Task: estimate the ML-r2SCAN+rVV10 result for non-crystalline As3Se91S6 (remark: a learned potential made the glass).
Answer: density 4.1 g/cm³

Task: estimate the ML-r2SCAN meta-GGA result for a neutral N-site vacancy in Zr5NaGe5N2 (space group Pmmn) (N-rich conditions).
Answer: formation energy 3.3 eV

Q: What does an ML model of a dielectric-dependent hybrid + spin-orbit coupling give for the Pb0.5Ba0.5HfO3/SrTiO3 heterojunction, (001) orientation, at the in-plane lattice constant of NaTa0.25Nb0.75O3 (remark: this method failed a lab check)?
A: The electron barrier from the first layer into the second is -0.7 eV.

Task: estimate the ML-HSE06+D3 result for ordered KIn0.5Ga0.5S2 (space group C2/c).
Answer: estimated band gap 3.3 eV

Task: estimate the ML model of the study of a defect (r2SCAN+rVV10, against HSE06's band edges) result for an interstitial H atom in SnNiY2Se6 (space group P2_1/c) (remark: further charges may be stable).
Answer: defect's formation energy in mid-gap, under the growth that favours it 1.2 eV

Task: estimate the ML-HSE06 + spin-orbit coupling result for the MgTe0.6875S0.3125/Ge0.53125Si0.46875 heterojunction, (110) orientation, at the in-plane lattice constant of GaAs (remark: this method failed a lab check).
Answer: hole barrier from the first layer into the second -0.8 eV

Q: What does ML-r2SCAN+rVV10 give for non-crystalline 56HfO2–30SrO–14SiO2 (mol%) (remark: a learned potential made the glass)?
A: The density is 6.8 g/cm³.

Q: What does ML-r2SCAN+rVV10 with HSE06 band edges give for Fd-3m LuIr2(110) on P212121 Ag2SiO3(001) (remark: this method failed a lab check)?
A: The electron barrier is 0.3 eV.